ML-r²SCAN predicts that orthorhombic ZnAuAg6 in No. 38 has a bulk modulus B0 of 110 GPa. ML-r²SCAN predicts that tetragonal AlPd3Tm2 in No. 109 has a bulk modulus B0 of 112 GPa. ML-r²SCAN+U predicts that tetragonal Cr3TiP6O24 in No. 129 has a bulk modulus B0 of 69 GPa. ML-r²SCAN gives orthorhombic CoSr4SbO8 in No. 65 a bulk modulus B0 of 122 GPa. ML-PBEsol predicts that HfGaB in P-6m2 has a bulk modulus B0 of 165 GPa. ML-r²SCAN gives triclinic Cu2Zr2YLaCa2 in No. 1 a bulk modulus B0 of 42.5 GPa. ML-r²SCAN+rVV10 gives tetragonal SnV6SSe in No. 107 a bulk modulus B0 of 114 GPa. ML-r²SCAN gives trigonal InMgPbLiSe4 in No. 143 a bulk modulus B0 of 38.5 GPa. ML-PBEsol gives orthorhombic Nb9TiC8 in No. 65 a bulk modulus B0 of 275 GPa. ML-r²SCAN gives cubic GaTlNaRbF6 in No. 216 a bulk modulus B0 of 53 GPa. ML-r²SCAN predicts that tetragonal SiRhAuAl in No. 123 has a bulk modulus B0 of 166 GPa. ML-r²SCAN gives orthorhombic Ga4PdRhY2 in No. 38 a bulk modulus B0 of 105 GPa. ML-r²SCAN gives Nd3AlTiS7 in P63 a bulk modulus B0 of 63 GPa. ML-r²SCAN predicts that C16H14N2S3 in P-1 has a bulk modulus B0 of 10.2 GPa. ML-r²SCAN+rVV10 gives cubic SnPtTe in No. 198 a bulk modulus B0 of 113 GPa. ML-r²SCAN gives rhombohedral ordered Ba0.5Sr0.5HfN2 in No. 160 a bulk modulus B0 of 147 GPa. ML-r²SCAN gives hexagonal SnCu5Zn7Sr2 in No. 194 a bulk modulus B0 of 78 GPa. ML-r²SCAN+U predicts that Mg3Zn2Co5Cu5O15 in P21/m has a bulk modulus B0 of 174 GPa. ML-r²SCAN gives tetragonal Mn4IrRh3Ca2 in No. 115 a bulk modulus B0 of 104 GPa. ML-r²SCAN predicts that Mg2Se3O8 in C2/c has a bulk modulus B0 of 45.2 GPa. ML-PBEsol predicts that orthorhombic ThOCu in No. 62 has a bulk modulus B0 of 118 GPa. ML-r²SCAN gives cubic TaP2O6N in No. 205 a bulk modulus B0 of 103 GPa. ML-r²SCAN+rVV10 gives orthorhombic Rh2Sn3Sc20S15 in No. 58 a bulk modulus B0 of 96 GPa. ML-r²SCAN+rVV10 gives monoclinic Nb7S12 in No. 12 a bulk modulus B0 of 59 GPa.